Estimates, from a fitted model

# ML-estimated band gap energy [electron-volts]; ML-estimated formation enthalpy [eV/atom]
ZnW₀.₃Se₀.₇O₄: 3.90, -1.4
P₀.₁As₀.₉SbO₅: 3.82, -1.5
GaAs₀.₉₈N₀.₀₂: 1.27, -0.40
V2Pb2IO9: 2.77, -1.7
YbLiS2: 2.70, -2.0
CdFe₂S₄: 0.87, -0.60
Ag₀.₀₄Cu₀.₉₆RbSe₂: 1.23, -0.67
Ag₂BaGeS₁₀Sc₄: 1.79, -1.6
Sr0.06Mg0.94Al2S4: 4.30, -1.5
Li₂Se₆TeW: 1.41, -0.55
Fe₀.₈₅Mn₀.₁₅C₃SeO₃: 2.88, -0.67
H₂O₄SiZn: 6.08, -2.1
Li₂Zn₀.₅Cd₀.₅SnS₄: 2.87, -1.0
BSb₀.₀₆As₀.₉₄: 1.71, -0.14
BaGdAg0.05Cu0.95Se3: 1.97, -1.8
LiCu3GeS4: 2.23, -0.59